Estimated by a model fitted to DFT

According to ML-HSE06, interstitial B diffusion in InGaZnO4 (P2/m) (ordered crystalline, charge +1) has a diffusion barrier of 1.3 eV. At the surrogate r2SCAN level, Cd interstitial with charge 0 in C (diamond-cubic) shows a kinetic barrier to long-range diffusion of 4.49 eV. At the ML-estimated HSE06 level, Mg in interstitial configuration in the +2 charge state in ZrO2 (tetragonal) shows a long-range migration barrier of 2.14 eV. At the ML-r2SCAN level, the Ni interstitial in the +2 charge state in AlAs (zinc-blende) shows an activation energy for migration of 0.76 eV. At the estimated r2SCAN level, interstitial Mg diffusion in HfO2 (Pca21) (polar orthorhombic, charge 0) shows a rate-limiting migration barrier of 1.81 eV. According to ML-predicted HSE06, the 0 state of Pd_int in bulk 2H-WS2 has a long-range migration barrier of 0.93 eV. According to ML-r2SCAN, Ti_int, q = +2 in bixbyite In2O3 has a migration barrier of 1.51 eV. According to estimated r2SCAN, the +3 state of interstitial Cr in GaAs (zinc-blende) has a migration enthalpy of 1.26 eV. According to ML-r2SCAN, Fe in interstitial configuration with charge 0 in Hf0.5Zr0.5O2 in hafnia's polar orthorhombic form, with Hf and Zr in alternate (001) planes has a hopping barrier for long-range diffusion of 1.52 eV. According to surrogate HSE06, interstitial Pt atoms in charge state +2 in GeO2 (P42/mnm) (rutile) has an activation energy for migration of 1.27 eV. According to surrogate HSE06, Hf(i)^0 in orthorhombic Si2N2O has a diffusion barrier of 1.06 eV. According to ML-estimated HSE06, Fe_C bound to a nearest-neighbour C vacancy, q = +2 in 4H-SiC has an energy barrier for diffusion (excluding formation) of 5.32 eV. At the ML-estimated r2SCAN level, Mg hopping via vacancies in Ta (Im-3m) (bcc, on Ta's site, paired with a vacancy of Ta) shows a migration barrier of 0.78 eV. According to ML-r2SCAN, S_int in the +2 charge state in zircon, ZrSiO4 has a migration barrier of 1.33 eV. According to ML-predicted r2SCAN, the +1 state of Hf on Si moving with a neighbouring V_Si in Si (Fd-3m) (diamond-cubic) has a migration enthalpy of 2.35 eV. According to ML-r2SCAN, interstitial aluminum diffusion in InP (F-43m) (zinc-blende, charge +3) has a long-range migration barrier of 1.57 eV.